Rough figures, taken from calculations and perturbed at random.

Note that the approximate r²SCAN segregation energy (from the interior of Si0.75Ge0.25) for an interfacial Mg_Ge or Mg_Si defect in the Si0.75Ge0.25/Si(110) heterostructure (1.19×10¹⁴ cm⁻²) (remark: another sort of site lies lower; the alloy is an ordered stand-in) is about 0.05 eV.
The approximate HSE result for the transition level above valence band (+1/0) of Hf on Si's site next to Sn on Si's site in α-quartz SiO2 (P3221) is about 0.42 eV.
For the segregation energy at the deepest site of a solid solution of hydrogen in molybdenum at a temperature of 600 K, approximate r²SCAN yields about -0.8 eV.
The approximate HSE binding energy (positive if they attract) (Fermi level at mid-gap) for F replacing O adjacent to Ca replacing Ga in β-gallium oxide (C2/m, monoclinic) is 0.46 eV.
Q: What is the approximate r²SCAN segregation energy (from the interior of Ge) for Bi incorporated on Ge or Si sites at the boundary between the Ge layer and the underlying Si(110) (0.8×10¹⁴ cm⁻²)? A: 0.0 eV.
Going by approximate HSE, the binding energy (positive if they attract) (between neutral defects) for F on O's site next to In on Sn's site in α-SnO (P4/nmm) should be about 1.18 eV.
We report the approximate r²SCAN+rVV10 with HSE06 band edges electron barrier from the lower sheet into the upper for the 2D heterostructure lanthanum oxychloride/cadmium bromide as 1.0 eV.
For reference, the approximate HSE transition level below conduction band (0/-1) for S on Si's site next to interstitial N in diamond cubic Si (Fd-3m) (remark: at or just beyond a band edge in HSE06) is about -0.2 eV.
In this work, the work of separation for the hexagonal LiPd (10-10)/δ-NbN (100) interface at the approximate r²SCAN+rVV10 level is 2.1 J/m².
For an Y vacancy defect adjacent to Hf replacing Y in cubic yttrium oxide (Ia-3, cubic), we find the approximate HSE binding energy (positive if they attract) (between neutral defects) to be about 3.20 eV.
The approximate r²SCAN value of the metastable transition level above valence band (+1/0) for Si on Al's site next to Si on Al's site in zinc-blende AlAs (F-43m) is about 1.87 eV.
In approximate r²SCAN, the shift of the band offsets (Si0.75Ge0.25 less Si) associated with Pb in place of Ge or Si at the interface of Si0.75Ge0.25 on Si(110) (0.6×10¹⁴ per cm²) (remark: the alloy is an ordered stand-in) is about -0.01 eV.
